Machine-learning estimates, not calculations

| Compound | Method | Work of separation [J/m²] |
|---|---|---|
| C2/c Pd5B2(100) on Pnma TiSi(110) | ML-estimated r2SCAN+rVV10 | 3.03 |